These calculated values have been blurred a little, so none is exact

At the approximate HSE level, the Sc–Sr complex (Sc(Hf)–Sr(Hf)) in monoclinic HfO2 (P21/c, monoclinic) (remark: the host may rearrange around Sc_Hf–Sr_Hf(0); the host may rearrange around Sr_Hf(0)) shows a binding energy Eb for neutral defects (> 0 is attractive) of 1.36 eV.